Estimates for ideal, clean interfaces

At the ML-estimated r2SCAN+rVV10 level, the Chevrel-phase Mo$_{3}$Te$_{4}$ (01$\bar{1}$2)/rhombohedral germanium telluride (11$\bar{2}$0) interface (remark: this method failed a lab check: work of separation) shows a work of separation of 0.51 J/m².
At the ML-estimated r2SCAN+rVV10 level, Fm-3m Rh2P(111) on Pn-3m SiC2N4(110) (remark: this method failed a lab check: work of separation) shows a work of separation of 0.46 J/m².